Y5Cu2Te2 in Cmce | ML-HSE06 | predicted VBM–CBM gap: 0.0 eV